Task: estimate the ML-r2SCAN result for NbCoAl5 (P4/mmm).
Answer: electrical resistivity times electron MFP 13.0 ×10⁻¹⁶ Ω m²

Task: estimate the ML-r²SCAN+rVV10 result for Y4CuBi2 (I-42d).
Answer: electrical resistivity times electron MFP 55.6 ×10⁻¹⁶ Ω m²